Wherever a method is named below, the value is a machine-learned estimate of what it would give, not a calculation or measurement. Some random noise has been added.

For a complex of the W_i defect and a single Au interstitial at nearest-neighbour separation in zircon, ZrSiO4, ML-predicted HSE06 gives the defect binding energy (pair and separate parts all uncharged, positive means bound) as 3.0 eV.
ML-predicted r2SCAN | a single vanadium interstitial at an interface site in the amorphous Ti0.8B0.2O1.63N0.18/SiGe(001) stack (remark: an idealized interface; a learned potential made the glass) | dopant segregation energy (best interface site relative to the semiconductor interior, negative if the interface is preferred) | -2.03 eV
The ML-predicted HSE06 number for the pair binding energy (energy of the isolated neutral defects minus that of the neutral pair) of a complex of the Bi_N substitutional defect and the Zn interstitial at nearest-neighbour separation in cubic BN is about -0.91 eV.
For the Hf-on-Ge substitution directly beside a single C atom replacing Ge in SiGe (remark: all defects neutral), the defect-pair binding energy at the ML-predicted HSE06 level of theory is 0.2 eV.
For the H_O substitutional defect in the first coordination shell of P substituting for O in ZrO2, the pair binding energy (energy of the isolated neutral defects minus that of the neutral pair) expected from ML-predicted HSE06 is about 0.15 eV.
In the case of the nearest-neighbour configuration of substitutional Ti on the Zr site and the V_O defect in ZrSiO4, the binding energy (drop in energy from two distant neutral defects to one neutral pair) from ML-predicted HSE06 is 0.0 eV.
Next is a single Y atom replacing Si with one C atom in place of a host Si atom as its nearest neighbour in SiGe, ordered as zinc blende (the real alloy is random), where ML-predicted HSE06 puts the pair dissociation energy (energy needed to split the neutral pair into isolated neutral defects) at 0.90 eV.
ML-predicted r2SCAN+rVV10 relaxed work of separation (cost per unit area of detaching the film, with the impurity on the more favourable face) for Os(0001) bonded to tetragonal zirconia-type HfO2(101) with a sheet density of 8.9e14 Mn atoms per cm² in between (remark: this method failed a lab check: a work of adhesion's change between two substrates): about 2.46 J/m2.
The ML-predicted HSE06 functional places the binding energy (neutral pair relative to its separate neutral parts, positive if bound) for H on the Sb sublattice and one Zn atom in place of a host Ga atom side by side in zinc-blende GaSb at about 0.92 eV.
ML-predicted HSE06 pair binding strength (energy by which the neutral pair lies below its separate neutral constituents) for As occupying one Si site immediately neighbouring Pd substituting for Ge in SiGe (F-43m): about 1.4 eV.
ML-predicted HSE06 puts the defect-defect binding energy for a defect pair in rutile GeO2 with the N_i defect next to substitutional Hf on the Ge site (remark: all defects neutral) at 0.5 eV.
For the 1NN complex of Pt at a site normally held by Si with a vacancy left by a missing Si atom in β-Si3N4 (remark: all defects neutral), the ML-predicted HSE06 defect-defect binding energy is 3.49 eV.
